# ML estimates for real and hypothetical materials (not calculations)

compound & space group & method & phonon free energy at 298 K [meV per atom] \\
\hline
K3P5O14 & P31m, No. 157 & ML-r²SCAN & 63 \\